Surrogate-model predictions

Formula; Functional; Remark; Ideal work of separation (W_sep) [J/m^2]
tetragonal tantalum dioxide (110) on an orthorhombic sodium tetrafluoroaluminate (010) substrate; surrogate r2SCAN+rVV10; this method failed a lab check: work of separation; 0.43
Pm-3n Nb3Au(100) on Fm-3m YN(100); surrogate r2SCAN+rVV10; this method failed a lab check: work of separation; 2.05
bcc tantalum(111) on a tetragonal AlInP2(001) [zincblende (100)] substrate; surrogate r2SCAN+rVV10; this method failed a lab check: work of separation; 3.49
monoclinic zinc tungstate (010) on an orthorhombic chromium sulfide bromide (001) substrate; surrogate r2SCAN+rVV10; -; 0.24